Machine-learning estimates, not calculations

formula & functional & remark & result \\
\hline
P63/mmc VP(10-10) on Pna21 BeSiN2(010) & ML-predicted r2SCAN+rVV10 & this method failed a lab check: work of separation & work of separation per unit area 1.2 J/m2 \\
R-3m Bi(01-12) on Pnma PtSi(101) & ML-predicted r2SCAN+rVV10 & - & work of separation per unit area 1.45 J/m2 \\
film of cubic TbHg(111) on hexagonal V$_2$AlC(0001) & ML-predicted r2SCAN+rVV10 & - & work of separation per unit area 3.3 J/m2 \\
Hf(0001) on a CeO$_2$(111) (fluorite type) substrate & ML-predicted r2SCAN+rVV10 & this method failed a lab check: a work of adhesion's change between two substrates & interface separation energy 3.42 J/m2 \\
film of α-Ga(111) on cubic GaAs(100) & ML-predicted r2SCAN+rVV10 & this method failed a lab check: work of separation & work of separation per unit area 1.3 J/m2 \\
Pd(111) on a GeO$_2$(101) (rutile structure) substrate & ML-predicted r2SCAN+rVV10 & this method failed a lab check: a work of adhesion's change between two substrates & interface separation energy 1.29 J/m2 \\
Sc(0001) on W2C(101) (ζ-Fe2N structure) & ML-predicted r2SCAN+rVV10 & this method has passed no lab check, and failed one on pairs that react & interface separation energy 4.4 J/m2 \\
film of β-Co(100) on monoclinic NbTe$_2$(20$\bar{1}$) & ML-predicted r2SCAN+rVV10 & - & work of separation per unit area 1.47 J/m2 \\
film of hexagonal MoP(10$\bar{1}$0) on cubic Yb(111) & ML-predicted r2SCAN+rVV10 & - & work of separation per unit area 3.14 J/m2 \\
film of rhombohedral RbNdO$_2$(0001) on monoclinic ZrO$_2$(110) & ML-predicted r2SCAN+rVV10 & - & work of separation per unit area 0.43 J/m2 \\
film of tetragonal Pt$_2$Si(101) on cubic V$_3$Sn(111) & ML-predicted r2SCAN+rVV10 & - & work of separation per unit area 4.13 J/m2 \\
film of MAX-phase Ti$_2$GaN(10$\bar{1}$0) on hexagonal Ru$_2$B$_3$(10$\bar{1}$2) & ML-predicted r2SCAN+rVV10 & - & work of separation per unit area 3.64 J/m2 \\
film of hexagonal Ti$_3$Se$_4$(10$\bar{1}$0) on MgCu2-type YNi$_2$(110) & ML-predicted r2SCAN+rVV10 & - & work of separation per unit area 2.11 J/m2 \\
I4/mmm Hf3Te2(001) on Pnma GeS(100) & ML-predicted r2SCAN+rVV10 & this method failed a lab check: work of separation & work of separation per unit area 0.33 J/m2 \\
film of β-CdUO$_4$(010) on SiO$_2$(001) [I$\bar{4}$2d] & ML-predicted r2SCAN+rVV10 & - & work of separation per unit area 1.91 J/m2 \\
orthorhombic YSi(001)/rhombohedral LiCoO2(0001) interface & ML-predicted r2SCAN+rVV10 & this method failed a lab check: work of separation & work of separation per unit area 1.06 J/m2 \\